| compound | symmetry | system | functional | remark | result |
|---|---|---|---|---|---|
| ZnAl5 | P4/mmm, tetragonal | - | ML-r²SCAN | - | SOC-corrected cohesive energy 3.17 eV/atom |
| aluminum orthoborate | Pnma, orthorhombic | - | ML-r²SCAN | - | modulus of elasticity in tension 359 GPa |
| WCu4Ba2O10 | Cmc21, orthorhombic | - | ML-r2SCAN+U | - | gap to the next-higher conduction band in the same spin channel 0.01 eV |
| ZnAgPS4 | Pna21, orthorhombic | - | ML-r²SCAN | - | zero-point energy (ZPE) 44.1 meV per atom |
| CaZn2Ni2O5 | P-1 | - | ML-HSE | - | predicted direct band gap 3.22 eV |
| Y5Ca | P-62m, hexagonal | - | ML-r²SCAN | probably metallic, and in good metals electrons carry most of the heat | κ_ph,min 0.482 W/m-K |
| amorphous Si82La18 oxynitride with 18% N | - | - | ML-r2SCAN+rVV10 | a learned potential made the glass | cation coordination number (mean) 4.49 |
| Sn2Pt3Sr | P6/mmm, hexagonal | - | ML-r²SCAN | - | imaginary part of the interband dielectric function at 1.5 eV 15.1 |
| Mo5SrO8 | P21/c, monoclinic | - | ML-r²SCAN | - | modulus of elasticity in tension 234 GPa |
| BaSi3N3 | P21/c | - | ML-r²SCAN | - | crystallographic density D_x 3.99 g/cm³ |
| MnNbHf2 | P4/mmm, tetragonal | - | ML-r²SCAN | - | Curie–Weiss θ 574 K |
| Co8P7Pd8O30 | C2, monoclinic | neutral oxygen-site vacancy | ML-r2SCAN+U | - | change in total supercell magnetisation on introducing a vacancy 0.004 μB |